Approximate values from a learned model for materials that may not exist

* silicon magnesium oxide glass (Mg/(Si+Mg) = 0.07): ML-r²SCAN (remark: a learned potential made the glass) predicted band gap (tail states included) 4.9 eV
* MgCl2 (0001) [P-3m1]/Ba3V2O8 (0001) [R-3m]: ML-r2SCAN+rVV10 with HSE06 band edges valence band offset Ev(MgCl2) − Ev(Ba3V2O8) -3.6 eV
* orthorhombic Zr2WO4(PO4)2 (space group Pbcn, orthorhombic), Ca-for-Zr substitution: ML-r2SCAN with HSE06 band edges (remark: further charges may be stable) (0/−) thermodynamic transition level above the valence band edge 1.3 eV
* zinc germanium hafnium oxide glass (Ge/(Zn+Ge+Hf) = 0.16, Hf/(Zn+Ge+Hf) = 0.13): ML-r2SCAN+rVV10 (remark: a learned potential made the glass) density (d) 6.0 g/cm³
* trigonal Mg2Ti2C (space group P-3m1, trigonal), neutral C monovacancy, at the C-rich extreme: ML-r²SCAN E_f 2.9 eV
* orthorhombic Sr2BiBSe5 (space group Cmc2_1, orthorhombic), T/K = 300: ML-r2SCAN+rVV10 isotopically pure lattice thermal conductivity 1.0 W/(m·K)
* tetragonal MgZrWO6 (space group P4_2nm, tetragonal): ML-r²SCAN electron band mass 2.2 m₀
* β-AlGa0.75In0.25O3/β-AlGaO3 heterostructure grown on β-Al1.5Ga0.5O3(−201): an ML model of a dielectric-dependent hybrid + SOC (remark: this method failed a lab check) conduction band offset Ec(β-AlGaO3) − Ec(β-AlIn0.25Ga0.75O3) 0.3 eV
* 2L-AgSe2Br: ML-r2SCAN+rVV10 (remark: this method failed a lab check) work of adhesion (Wad) 0.29 J/m2
* Au4Cu3Ag2 (space group P-3m1): ML-r²SCAN predicted energy band gap 0.0 eV
* (1 2 -2)-oriented monoclinic Ca4Sc8Sb2TeO20 surface (space group P2_1/c, monoclinic): ML-r²SCAN surface energy σ 1.1 J/m2
* tin aluminum zirconium tungsten oxide glass (Al/(Sn+Al+Zr+W) = 0.16, Zr/(Sn+Al+Zr+W) = 0.05, W/(Sn+Al+Zr+W) = 0.02): ML-r2SCAN+rVV10 (remark: a learned potential made the glass) E-modulus 133 GPa
* cubic Al4Sn12C15 (space group I-43m, cubic): ML-HSE06 heat of formation 0.3 eV/atom
* cubic Mn6Ir2Pt10Rh17 (space group P-43m, cubic): ML-r²SCAN rigidity modulus 117 GPa
* TaSi2 on c-BN(110): ML-r²SCAN specific interfacial energy 4.0 J/m2
* Pt5Ta3 (space group Cmmm), neutral Pt vacancy, Pt-rich: ML-r²SCAN E_f 2.0 eV
* tetragonal YbGa2 (space group I4/mmm, tetragonal): ML-r²SCAN plasma frequency ωp 3.9 eV
* (01-12)-oriented rhombohedral ZrTiW2N5 surface (space group R3m, rhombohedral): ML-r²SCAN surface energy σ 2.0 J/m2
* SrSn0.5Hf0.5O3/CaTiO3 heterostructure grown on GdScO3(001): an ML model of a dielectric-dependent hybrid + SOC (remark: this method failed a lab check) conduction band offset Ec(CaTiO3) − Ec(SrHf0.5Sn0.5O3) -2.4 eV
* amorphous Zr78Al22 oxynitride with 50% N: ML-r2SCAN+rVV10 (remark: a learned potential made the glass) E_form -2.5 eV/atom
* orthorhombic BaNiH6 (space group Aea2, orthorhombic): ML-r²SCAN predicted energy band gap 2.2 eV
* orthorhombic ScMoCo2SiAs (space group Pmn2_1, orthorhombic): ML-r2SCAN+rVV10 rigidity modulus 108 GPa
* (11-20)-oriented rhombohedral PdTe surface (space group R3m, rhombohedral): ML-r²SCAN surface energy σ 0.5 J/m2
* ZrN (100) [Fm-3m] on HfZrO4 (001) [P-1] [baddeleyite (001)]: ML-r2SCAN+rVV10 with HSE06 band edges (remark: this method failed a lab check) n-type SBH 0.8 eV
* tetragonal Co2Ti2O7 (space group I4_1/a, tetragonal): ML-r2SCAN+U bulk modulus B0 214 GPa
* BiCuPdSe3 (space group P212121), F on Se's site, in the growth that favours it most: ML-r2SCAN with HSE06 band edges (remark: further charges may be stable) defect formation energy E^f for a mid-gap Fermi level 1.3 eV
* cubic Be6Si5O12 (space group I-43m, cubic), H at an interstitial site, in the growth regime where the defect forms most readily: ML-r2SCAN with HSE06 band edges (remark: further charges may be stable) defect formation energy E^f for a mid-gap Fermi level 2.2 eV
* orthorhombic NiFe2O4 (space group Imma, orthorhombic): ML-r2SCAN+U and HSE06 optical dielectric constant 5.3
* monoclinic Ba3SrTe3SeO16 (space group Pm, monoclinic): ML-r²SCAN rigidity modulus 30 GPa
* Ge–Sb–Te–Se glass (28 at.% Ge, 3 at.% Sb, 26 at.% Te and 43 at.% Se): ML-r2SCAN+rVV10 (remark: a learned potential made the glass) density (d) 4.7 g/cm³
* tetragonal AgMg2InSe4 (space group I-42m, tetragonal): ML-r²SCAN optical dielectric constant 5.6
* monolayer ZrS2/Tl (0001): ML-r2SCAN+rVV10 with HSE06 band edges (remark: this method failed a lab check) n-type SBH 0.3 eV